Surrogate-model predictions for possibly hypothetical materials.

ML-r2SCAN run on rhombohedral Ba2CaRuSb3 (R-3) finished: plasma frequency = 1.6 eV
ML-r2SCAN run on tetragonal ScMnRu2 (P4/mmm) finished: plasma frequency = 5.2 eV
ML-r2SCAN run on triclinic Mg3AlZnIn (P1) finished: plasma frequency = 7.0 eV
ML-r2SCAN run on Fe2P-type Ni2P finished: plasma frequency = 3.8 eV